Properties predicted by machine learning for known or invented materials

Q: What does ML-r2SCAN+rVV10 with HSE06 band edges give for 3C-Ag(110) on tetragonal Sr3SiO5(110) (remark: this method failed a lab check)?
A: The n-type Schottky barrier height is 3.3 eV.

Q: What does ML-r2SCAN+rVV10 with HSE06 band edges give for rhombohedral PdCoO2(01-12) on tetragonal LiOH(001) (remark: this method failed a lab check)?
A: The n-type Schottky barrier height is 3.4 eV.

Task: estimate the ML-r2SCAN+rVV10 with HSE06 band edges result for Fd-3m LuIr2(111) on P212121 KAs(001) (remark: this method failed a lab check).
Answer: n-type Schottky barrier height 0.6 eV

Q: What does ML-r2SCAN+rVV10 with HSE06 band edges give for R-3m PtCoO2(11-20) on Ama2 Sr2GeSe4(010) (remark: this method failed a lab check)?
A: The n-type Schottky barrier height is 1.3 eV.